Learned estimates of DFT results (not first-principles results).

Within ML-r2SCAN on a learned potential's paths, Ir vacancy migration in SrGe5Ir9 (No. 67) (path: the easiest) is found to have a diffusion energy barrier of 2.61 eV. a-Ca-Sr-O (cation ratio Ca:Sr = 79:21) was studied in ML-r2SCAN+rVV10 (remark: a learned potential made the glass), where its mass density ρ_m equals 3.25 g/cm^3. C4Rb7V3O5W (Cc) was studied in ML-HSE06, where its estimated VBM–CBM gap equals 1.64 eV. Within ML-r2SCAN+rVV10 with HSE06 band edges, monolayer ZrS2 on Cd(0001) (remark: this method failed a lab check) is found to have a Schottky barrier Φ_n of 0.27 eV. Within ML-r²SCAN, a single silicon impurity atom in Co (No. 194) is found to have an enthalpy of solution from the pure element of -1.01 eV. GeIrF6 (R-3) was studied in ML-r2SCAN+U, where its modulus of rigidity equals 23.0 GPa. Within ML-r2SCAN+rVV10, SnO monolayer contacted by Sb(01-12) is found to have a work of adhesion W_adh for rigid separation of 0.30 J m-2. Within ML-HSE06 with spin–orbit coupling, an InGaAs (50% In)/AlGaSb (87.5% Al) heterostructure on a (001) GaAs substrate (remark: this method failed a lab check) is found to have a valence band offset E_v(first layer) − E_v(second layer) of -0.60 eV. Within ML-r²SCAN, Na9CeSi4S12 (No. 5) is found to have an average LTC at 300 K excluding isotope scattering, from r2SCAN Boltzmann transport calculations of 1.00 W/(m K). Within ML-r2SCAN+rVV10 with HSE06 band edges, Ru(0001) on GaPO4(01−12) (berlinite structure) is found to have a Schottky barrier Φ_n of 2.62 eV. Within an ML model of a dielectric-dependent hybrid with spin–orbit coupling, a β-(Al0.25Ga0.75)2O3/β-Al1.25In0.5Ga0.25O3 heterostructure on a (−201) β-Al0.5Ga1.5O3 substrate (remark: this method failed a lab check) is found to have a conduction band offset E_c(second layer) − E_c(first layer) of 0.21 eV. Within ML-r²SCAN, Ni-Zr-Ti amorphous alloy (30 at.% Zr and 23 at.% Ti, balance Ni) (remark: a learned potential made the glass) is found to have a mass density ρ_m of 7.06 g/cm^3. Within ML-r²SCAN, the (100) surface of TlBi (P4/mmm) is found to have a workfunction of 3.88 eV. Within ML-r2SCAN+rVV10, amorphous calcium aluminum titanium oxide (Al/(Ca+Al+Ti) = 0.34, Ti/(Ca+Al+Ti) = 0.19) (remark: a learned potential made the glass) is found to have a mass density ρ_m of 3.11 g/cm^3. Within ML-r2SCAN+rVV10, La2YAs3 (Immm) is found to have a bulk modulus K of 75 GPa. Within ML-r2SCAN+rVV10, Tl3BiSb2Te6 (No. 12) is found to have an average electron effective mass of 0.138 mₑ. TlMgF3 (Pm-3m) was studied in ML-r²SCAN, where its effective mass of a hole (m*_h) equals 1.37 mₑ. Ba3LaHfCuSe7 (P3m1) was studied in ML-r2SCAN+rVV10, where its modulus of rigidity equals 23.9 GPa. The (001) facet of RaTi2O5 (No. 59) was studied in ML-r²SCAN, where its surface energy γ equals 0.68 J m-2. CuRuF6 (No. 2) (at 300 K) was studied in ML-r²SCAN, where its κ_L (isotopically pure) equals 5.3 W/(m K). Within ML-HSE06 with spin–orbit coupling, an InGaP (12.5% In)/Al0.25Ga0.75As0.5625Sb0.4375 heterostructure on a (110) GaP substrate (remark: this method failed a lab check) is found to have a conduction band offset E_c(second layer) − E_c(first layer) of -0.40 eV. Al alloyed with Zr (T = 800 K) was studied in ML-r²SCAN, where its free energy of solute segregation to grain boundaries equals -0.43 eV. the crystalline TaN/a-SiO2 interface was studied in ML-r²SCAN (remark: a learned potential made the glass; this method failed a lab check), where its metal gate effective work function equals 4.78 eV. Within ML-r²SCAN, the (100) facet of CaIn6Bi (No. 65) is found to have a workfunction of 3.89 eV. Within ML-HSE06, SrCa2O3 (P-3m1) is found to have a clamped-ion dielectric permittivity ε(∞) of 3.36. K4Pd(PO4)2 (P-1) was studied in ML-HSE06, where its estimated VBM–CBM gap equals 4.08 eV. The (11-2) facet of La4HfPt2O12 (No. 12) was studied in ML-r²SCAN, where its surface energy γ equals 1.23 J m-2. amorphous strontium zirconium oxide (Zr/(Sr+Zr) = 0.26) was studied in ML-r²SCAN (remark: a learned potential made the glass), where its total dielectric constant (electronic + ionic) equals 15.2. Ti9Ag3I4Cl2 (No. 143) was studied in ML-r²SCAN, where its formation energy per atom equals -0.58 eV atom⁻¹. Within ML-r²SCAN, Ba3SbBO3 (No. 194) is found to have a clamped-ion dielectric permittivity ε(∞) of 5.01. Within ML-r2SCAN+rVV10, a-Se-Sn-In-Si (12 at.% Sn, 8 at.% In and 2 at.% Si, balance Se) (remark: a learned potential made the glass) is found to have a ΔE_form of -0.19 eV atom⁻¹. The (115) facet of GdCoC2 (No. 38) was studied in ML-RPBE, where its DFT-RPBE adsorption energy E_ads of H equals -0.92 eV.